formula & space group & functional & remark & result \\
\hline
amorphous Nb1O1.82N0.45 on 3C-SiC & - & ML-r²SCAN with hybrid band edges & a learned potential made the glass; this method failed a lab check & CBO (insulator − the semiconductor) 0.35 eV \\
NaLiZnGeO4 & I-4 & ML-HSE06 & - & predicted bandgap energy 4.63 eV \\
Os(0001) deposited on MgSiN$_{2}$(010) & - & ML-r²SCAN+rVV10 & this method failed a lab check & interfacial work of separation 2.30 J m⁻² \\
MgPt3(SO4)6 & R3 & ML-HSE06 & - & ε$_{∞}$ 3.42 \\
GeNb$_{4}$Se$_{4}$S$_{4}$ & F-43m & ML-r2SCAN & - & B$_{0}$ 65 GPa \\
ZnB3O4(OH)3 & P21/c & ML-r²SCANh & - & predicted bandgap energy 6.63 eV \\
Y$_{3}$Hf$_{4}$As$_{4}$ & Immm & ML-r2SCAN & - & formation energy per atom -1.03 eV/atom \\
C15H9N3O2 & P-1 & ML-r²SCAN+rVV10 & - & total (electronic + ionic) dielectric constant 4.42 \\